Rough figures, taken from calculations and perturbed at random

sapphire (Al2O3), lanthanum at an aluminum site paired with a vacant oxygen site
functional: approximate HSE06
remark: a lower state of La_Al–v_O(+3) may be missing
ε(+3/+2) above the valence band maximum: 0.41 eV

monoclinic HfO2 in P21/c, Y substituting for Hf next to Ca substituting for Hf
functional: approximate HSE06
remark: the host may rearrange around Ca_Hf–Y_Hf(0); the host may rearrange around Ca_Hf–Y_Hf(-1)
location of ε(0/-1) above the valence band edge: 0.66 eV

zinc-blende GaAs, Zn atom occupying a Ga site next to the As vacancy
functional: approximate HSE06
remark: the host may rearrange around Zn_Ga–v_As(-2)
ε(0/-2) above the valence band maximum: 0.77 eV

HfZrO4 in Pc, C on O's site next to Y on Hf's site, an ordered alloy
functional: approximate HSE06
remark: the host may rearrange around C_O–Y_Hf(+5); C_O–Y_Hf(+5) may not be converged; the host may rearrange around C_O–Y_Hf(+3)
ε(+5/+3) above the valence band maximum: 2.91 eV